compound	symmetry	method	average interband contribution to Im(ε) in the 800–2500 nm range
V3AlC	Imma	ML-r2SCAN	37.1
Ca6LaMg3In12Si9Pt2	Cmmm	ML-r2SCAN	28.0
Al₄Zn₄Ba₃	I4̄3m	ML-r2SCAN	33.3
Al₂AuIr₂CoV₂	P4̄m2	ML-r2SCAN	32.0
CuRuYC₂	P3m1	ML-r2SCAN	22.5
Sn₃Cu₂Mn₆Zr₃Ge₇	C2/m	ML-r2SCAN	39.9
PtLuPO	P4/nmm	ML-r2SCAN	6.9
Os₂Zr₃LiO₉	P6₃/mmc	ML-r2SCAN	1.7